Pm-3m Sc3InN(111) on R-3m Ba3P2O8(0001) | ML-r²SCAN+rVV10 (remark: this method failed a lab check) | interfacial work of separation 0.60 J/m²
I4/mmm VNi₃ (001) grown on R-3m B₆P (10-11) | ML-r²SCAN+rVV10 (remark: this method failed a lab check) | interfacial work of separation 4.58 J/m²
I-43d Th3Sb4(110) on Pnma LaScO3(001) | ML-r²SCAN+rVV10 (remark: this method failed a lab check) | interfacial work of separation 1.52 J/m²
P2₁/c MoO₂ (010) grown on P6₃mc BeO (10-10) | ML-r²SCAN+rVV10 (remark: this method failed a lab check) | interfacial work of separation 0.80 J/m²
Fm-3m BaF2(110) on Pnma LaGaO3(001) | ML-r²SCAN+rVV10 (remark: this method failed a lab check) | interfacial work of separation 0.85 J/m²
Pm-3m ZrIr₃ (110) grown on P-4m2 AlInP₂ (100) [zincblende (110)] | ML-r²SCAN+rVV10 (remark: this method failed a lab check) | interfacial work of separation 3.89 J/m²
Fm-3m RbCl (110) grown on Fm-3m GeTe (111) | ML-r²SCAN+rVV10 (remark: this method failed a lab check) | interfacial work of separation 0.29 J/m²
P6₃/mcm Y₅Ge₃ (0001) grown on P2₁/m TiS₃ (001) | ML-r²SCAN+rVV10 (remark: this method failed a lab check) | interfacial work of separation 3.17 J/m²
Pa-3 RuTe₂ (100) grown on Fm-3m Co₂FeAl (110) | ML-r²SCAN+rVV10 (remark: this method failed a lab check) | interfacial work of separation 2.33 J/m²
Pn-3m Cu₂O (111) grown on Fm-3m CaTe (100) | ML-r²SCAN+rVV10 (remark: this method failed a lab check) | interfacial work of separation 1.13 J/m²
F-43m ZnTe(110) on P63/mmc V2GaC(0001) | ML-r²SCAN+rVV10 (remark: this method failed a lab check) | interfacial work of separation 2.40 J/m²
Fm-3m Au(110) on F-43m GaN(110) | ML-r²SCAN+rVV10 (remark: this method failed a lab check) | interfacial work of separation 1.52 J/m²
Im-3m W (110) grown on P2₁3 FeSi (100) | ML-r²SCAN+rVV10 (remark: this method failed a lab check) | interfacial work of separation 5.17 J/m²
R-3m B₆P (10-11) grown on I-42d AgAlTe₂ (110) | ML-r²SCAN+rVV10 (remark: this method failed a lab check) | interfacial work of separation 1.58 J/m²
P4₂/mnm SnO₂ (110) grown on R-3m RbYS₂ (0001) | ML-r²SCAN+rVV10 (remark: this method failed a lab check) | interfacial work of separation 0.51 J/m²
I-42d CuGaTe₂ (110) grown on P3m1 CuScS₂ (11-20) | ML-r²SCAN+rVV10 (remark: this method failed a lab check) | interfacial work of separation 0.64 J/m²
I-42d CuGaTe2(110) on P-3m1 CaMg2Sb2(0001) | ML-r²SCAN+rVV10 (remark: this method failed a lab check) | interfacial work of separation 0.62 J/m²
Pm-3m ZrRu (110) grown on Fd-3m MgRh₂O₄ (100) | ML-r²SCAN+rVV10 (remark: this method failed a lab check) | interfacial work of separation 5.07 J/m²
Fm-3m YSb(100) on P21/c LaVO4(001) | ML-r²SCAN+rVV10 (remark: this method failed a lab check) | interfacial work of separation 0.79 J/m²
Fm-3m PbS (111) grown on I4₁/amd Cs₂N (100) | ML-r²SCAN+rVV10 (remark: this method failed a lab check) | interfacial work of separation 0.76 J/m²
Pnma NiSi(001) on Cmcm CaPtO3(010) | ML-r²SCAN+rVV10 (remark: this method failed a lab check) | interfacial work of separation 4.19 J/m²
Fddd TiSi₂ (111) grown on Pm-3m PrB₆ (111) | ML-r²SCAN+rVV10 (remark: this method failed a lab check) | interfacial work of separation 1.57 J/m²
Fm-3m SrF₂ (110) grown on I4/m Nb₅Te₄ (110), lattice match 2 | ML-r²SCAN+rVV10 (remark: this method failed a lab check) | interfacial work of separation 0.46 J/m²
Cmcm ZrSi (010) grown on I-42d CuAlS₂ (101) | ML-r²SCAN+rVV10 (remark: this method failed a lab check) | interfacial work of separation 1.15 J/m²
P-4m2 InGaSb2(100) [zincblende (110)] on P63/mmc Mg(0001) | ML-r²SCAN+rVV10 (remark: this method failed a lab check) | interfacial work of separation 0.97 J/m²
P4/mbm Mo₃B₂ (100) grown on Fm-3m Na₂Te (111) | ML-r²SCAN+rVV10 (remark: this method failed a lab check) | interfacial work of separation 1.10 J/m²
R-3m RbLuSe2(10-11) on Fm-3m Rb2O(111) | ML-r²SCAN+rVV10 (remark: this method failed a lab check) | interfacial work of separation 0.32 J/m²
P-4m2 Si₃Ge (110) [diamond structure (100)] grown on Cc Cu₂SnS₃ (010) | ML-r²SCAN+rVV10 (remark: this method failed a lab check) | interfacial work of separation 2.07 J/m²
P3₂21 CaIr₂P₂ (0001) grown on F-43m SiC (111)B | ML-r²SCAN+rVV10 (remark: this method failed a lab check) | interfacial work of separation 3.39 J/m²
I4/mmm La₂BiO₂ (103) grown on Fd-3m Ge (110) | ML-r²SCAN+rVV10 (remark: this method failed a lab check) | interfacial work of separation 1.13 J/m²
Fm-3m HfO2(110) on I4/mmm Bi2O2Se(112) | ML-r²SCAN+rVV10 (remark: this method failed a lab check) | interfacial work of separation 1.29 J/m²
Im-3m Li (100) grown on Pnma YScO₃ (100) | ML-r²SCAN+rVV10 (remark: this method failed a lab check) | interfacial work of separation 1.13 J/m²